The numbers that follow are not calculations or measurements: all are machine-learned estimates of what the specified method would give. Some random noise has been added.

When an interstitial Ag atom at an interface site in the LaGe (relaxed from COD 7222537)/Si(001) stack (remark: an idealized interface) is treated with ML-r2SCAN, the bulk-to-interface transfer energy (dopant energy at the best interface site minus that in the semiconductor) is -1.60 eV.
Based on ML-r2SCAN, the bulk-to-interface transfer energy (dopant energy at the best interface site minus that in the semiconductor) for Pd2Ge (Fe2P type) on Si(111) with the Zn_i defect at the interface (remark: an idealized interface) is estimated at -2.2 eV.
The ML-r2SCAN best-site segregation energy for one Nb atom in an interstitial position at an interface site in the Cr/SiGe(001) stack (remark: an idealized interface) is about -2.1 eV.
[ML-r2SCAN] The interface segregation energy (lowest-energy interface site minus semiconductor bulk site) for the C_i defect at the plane of contact between Er (hcp) and Si(001) (remark: an idealized interface) is about -3.3 eV.
Our ML-r2SCAN estimate of the dopant segregation energy (positive if the dopant prefers the semiconductor interior to every interface site) for Bi occupying one Si site at the interface between ScPd3 and Si(001) (remark: an idealized interface) is -0.76 eV.
As for Ag at an interstitial site at the interface between YPb2 and Si(001) (remark: an idealized interface), the interface segregation energy with ML-r2SCAN comes out at -2.29 eV.
